Estimates from a network trained on simulations for known or invented materials (not calculations).

Si₀.₇₂Mg₀.₂La₀.₀₈O₁.₇₆ glass / ML-r²SCAN+rVV10 (remark: a learned potential made the glass) / Young's modulus 74 GPa
Zr₀.₈₃Ge₀.₁₇O₂ glass / ML-r²SCAN+rVV10 (remark: a learned potential made the glass) / Young's modulus 129 GPa
Fe₁₄La₆₅Zr₂₁ glass / ML-DFT (r2SCAN) (remark: a learned potential made the glass; the modulus is about 15% above a fully relaxed glass's) / Young's modulus 31.0 GPa
As₃₁Ga₂₉Te₄₀ glass / ML-r²SCAN+rVV10 (remark: a learned potential made the glass) / Young's modulus 31.2 GPa
Ag₁₇As₃₁Ga₅₂ glass / ML-r²SCAN+rVV10 (remark: a learned potential made the glass) / Young's modulus 60 GPa
SiBaOxNy glass (Si:Ba = 75:25, O:N = 51:49) / ML-r²SCAN+rVV10 (remark: a learned potential made the glass) / Young's modulus 94 GPa
B₂₉W₇₁ glass / ML-DFT (r2SCAN) (remark: a learned potential made the glass; the modulus is about 15% above a fully relaxed glass's) / Young's modulus 279 GPa
Co₉₁Sc₉ glass / ML-DFT (r2SCAN) (remark: a learned potential made the glass; the modulus is about 15% above a fully relaxed glass's) / Young's modulus 142 GPa